Rough figures, taken from calculations and perturbed at random

HfO2 [Pca21], Mg_i with charge +2, polar orthorhombic by approximate r2SCAN => kinetic barrier to long-range diffusion (along [0 0 1]) 2.31 eV